Output of a DFT surrogate for known or invented materials

Task: estimate the ML-r2SCAN+rVV10 shifted to the HSE06 gap result for rhombohedral RbLuTe₂ (space group R3̄m).
Answer: refractive index along the c axis at 589 nm 2.50

Task: estimate the ML-DFT (r2SCAN) result for orthorhombic Mg₅Pd₂O (space group Pbam).
Answer: ε_2^inter(1.25 eV) 22.0